{"formula": "cesium hexachlorotechnetate", "sg": "Fm-3m, #225", "xc": "ML-hybrid DFT (HSE06)", "predicted band gap [eV]": 3.23}
{"formula": "Mg2Y on top of c-BN(001)", "xc": "ML-r2SCAN with HSE06 band edges", "remark": "this method failed a lab check", "electron barrier [eV]": 3.22}
{"formula": "β-In0.5Ga1.5O3/β-In0.25Ga1.75O3 on β-Al1.5In0.5O3(001)", "xc": "an ML model of a dielectric-dependent hybrid + SOC", "remark": "this method failed a lab check", "hole barrier from the first layer into the second [eV]": 0.11}
{"formula": "In3AlO6", "sg": "R-3", "case": "interstitial H", "xc": "an ML model of the study of a defect (r2SCAN, against HSE06's band edges)", "remark": "further charges may be stable", "defect's formation energy in mid-gap, under the growth that favours it [eV]": 0.06}